Estimates from a network trained on simulations (not first-principles results):

Compound & Space group & System & Method & Remark & Result \\
\hline
Ni(001) on NiSi(011) (MnP structure) & - & - & ML-r2SCAN+rVV10 & this method failed a lab check & work of separation W_sep 4.10 J/m2 \\
CoH6LiMg & F-43m, No. 216 & - & ML-HSE06 & - & estimated band-gap energy 4.36 eV \\
amorphous Al-Si-La-O (cation ratio Al:Si:La = 52:43:5) & - & - & ML-r2SCAN & a learned potential made the glass & formation energy -3.06 eV atom⁻¹ \\
melt-quenched amorphous Ge43Si17Te40 & - & - & ML-r2SCAN with HSE06's shift & a learned potential made the glass; this method failed a lab check & estimated optical band gap Eg from the Tauc plot 0.54 eV \\
iridium disulphide (IrS2) & Pnma, No. 62 & point defect Br_S & ML-r2SCAN with HSE06 band edges & further charges may be stable & (+/0) CTL above the VBM 1.08 eV \\
Hf6PdGe2 & P-62m & (20-21) surface & ML-r2SCAN & - & workfunction 3.96 eV \\
O7Sc3V & R3m, No. 160 & point defect H_i & ML-HSE06 & further charges may be stable & (+/0) CTL above the VBM 3.25 eV \\
Zr0.7Ca0.3O1.8/monolayer MoTe2 & - & - & ML-r2SCAN with hybrid band edges & a learned potential made the glass; this method failed a lab check & CBO (insulator relative to the semiconductor) 2.16 eV \\
SiTe3Zn & P-31m, No. 162 & - & ML-r2SCAN+D4 & - & ΔEf -0.09 eV atom⁻¹ \\
Rb2Ba2O3 & R-3m & - & ML-r2SCAN & - & ε_elec from r2SCAN 3.56 \\
V3Sb(100) (Pm-3n)/AlSb(100) (F-43m) contact & - & - & ML-r2SCAN+rVV10 with HSE06 band edges & this method failed a lab check & Schottky barrier to the conduction band 1.08 eV \\
AgAlTe2(110) (I-42d)/TmOI(001) (P4/nmm) junction & - & - & ML-r2SCAN+rVV10 with HSE06 band edges & 4f levels left out & valence band offset ΔEv (positive if lower in the substrate) 1.14 eV \\
HfLaNbO5 & Cmc21, No. 36 & - & ML-r2SCAN & - & hole effective mass 1.28 m₀ \\
KNa11SbTa3O16 & C2 & neutral O vacancy, O-rich & ML-r2SCAN & - & E_form 4.08 eV \\
amorphous Co33Ni28B36Ta3 & - & - & ML-r2SCAN & a learned potential made the glass & formation energy -0.10 eV atom⁻¹ \\
AlAu4SrV & Amm2, No. 38 & Au_Al + Al_Au antisite pair, charge: 0 & ML-r2SCAN & - & site-exchange energy for two neighboring atoms 0.61 eV \\
Ca2O6TiZr & P4mm, No. 99 & - & ML-r2SCAN & - & effective mass of electrons 1.01 m₀ \\
K(110)/Mg-terminated KMgF3(001) stack & - & - & ML-r2SCAN+rVV10 with HSE06 band edges & - & Schottky barrier to the conduction band 1.88 eV \\
FeLi2MgO4 & Pmn21, No. 31 & (010) surface & ML-r2SCAN+U & - & surface energy σ 0.60 J/m2 \\
Ca2NdO6Ru & Pc, No. 7 & - & ML-r2SCAN+rVV10 & 4f levels left out & estimated band-gap energy 1.50 eV \\
As3STe2 & P-3m1, No. 164 & S vacancy diffusion, path: the easiest & ML-r2SCAN on a learned potential's paths & - & migration energy ΔEm 1.34 eV \\
La(111)/Hf-terminated SrHfO3(101) stack & - & - & ML-r2SCAN+rVV10 with HSE06 band edges & - & Schottky barrier to the conduction band 1.21 eV \\
HfS5Y2 & Pnma, No. 62 & point defect Y_Hf & ML-r2SCAN with HSE06 band edges & further charges may be stable & (+/0) CTL above the VBM 0.04 eV \\
BaSr2Au9 & R-3m & - & ML-r2SCAN & - & estimated band-gap energy 0.00 eV \\